ML estimates

ML-DFT-r2SCAN run on amorphous SiO2/HfO2 with an oxide layer of 50% Tm and 50% Ta (remark: a learned potential made the glass; this method failed a lab check; the HfO2 is largely crystalline) finished: threshold shift = -0.085 V
ML-DFT-r2SCAN run on amorphous SiO2/HfO2 with an oxide layer of 50% Sc and 50% W (remark: a learned potential made the glass; this method failed a lab check; the HfO2 is largely crystalline) finished: threshold shift = -0.140 V